Predictions of a model fitted to DFT for known or invented materials (not calculations).

compound & method & remark & p-type Schottky barrier [eV] \\
\hline
ScNiGa2 on GaN(000-1) & ML-r²SCAN with HSE06 band edges & this method failed a lab check & 2.63 \\
TiB contact to 4H-SiC(0001) & ML-r²SCAN with HSE06 band edges & this method failed a lab check & 2.05 \\
Au2Bi contact to InAlP2(001) & ML-r²SCAN with HSE06 band edges & this method failed a lab check & 0.94 \\
Re3B contact to InP(100) & ML-r²SCAN with HSE06 band edges & this method failed a lab check & 1.00 \\
Ru on GaN(0001) & ML-r²SCAN with HSE06 band edges & this method failed a lab check & 1.47 \\
Mo3Si contact to β-Ga2O3(100) & ML-r²SCAN with HSE06 band edges & this method failed a lab check & 3.83 \\
Hf2Au contact to Ge(100) & ML-r²SCAN with HSE06 band edges & this method failed a lab check & 0.22 \\
CuTe contact to GaN(000-1) & ML-r²SCAN with HSE06 band edges & this method failed a lab check & 1.03 \\
TaRh3 on β-Ga2O3(-201) & ML-r²SCAN with HSE06 band edges & this method failed a lab check & 3.95 \\
TaIr contact to O-terminated diamond(100) & ML-r²SCAN with HSE06 band edges & this method failed a lab check & 2.12 \\
NbZn3 contact to AlAs(001) & ML-r²SCAN with HSE06 band edges & this method failed a lab check & 1.12 \\
ScIr contact to N-terminated diamond(100) & ML-r²SCAN with HSE06 band edges & this method failed a lab check & 1.77 \\
V3B2 contact to Si(111), with segregated N & ML-r²SCAN with HSE06 band edges & this method failed a lab check & 0.60 \\
NbNi3 on CdS(000-1) & ML-r²SCAN with HSE06 band edges & this method failed a lab check & 1.72 \\
Ti5Sn3 contact to BAs(110) & ML-r²SCAN with HSE06 band edges & this method failed a lab check & 0.46 \\
Rh contact to F-terminated diamond(111) & ML-r²SCAN with HSE06 band edges & this method failed a lab check & 3.97 \\
ErZn12 contact to AlP(110) & ML-r²SCAN with HSE06 band edges & this method failed a lab check; 4f levels left out & 1.52 \\
PtSn contact to O-terminated diamond(110) & ML-r²SCAN with HSE06 band edges & this method failed a lab check & 1.69 \\
VSb2 contact to Ge(100) & ML-r²SCAN with HSE06 band edges & this method failed a lab check & 0.01 \\
NiSi2 contact to β-Ga2O3(100) & ML-r²SCAN with HSE06 band edges & this method failed a lab check & 3.93 \\
MgAg contact to O-terminated diamond(100) & ML-r²SCAN with HSE06 band edges & this method failed a lab check & 1.75 \\
Pt3In on AlN(10-10) & ML-r²SCAN with HSE06 band edges & this method failed a lab check & 2.34 \\
Hf2B3 contact to diamond(110) & ML-r²SCAN with HSE06 band edges & this method failed a lab check & 0.95 \\
NbO contact to InGaAs2(001) & ML-r²SCAN with HSE06 band edges & this method failed a lab check & 0.54 \\